A fitted model's guesses (not calculations).

Eu2 Gd1 O6 Ta1 [P1, No. 1] / ML-r2SCAN meta-GGA / elastic stiffness C66: 58.1 GPa
Bi4 O1 Sc5 [Immm, No. 71] / ML-r2SCAN meta-GGA / elastic stiffness C66: 42.7 GPa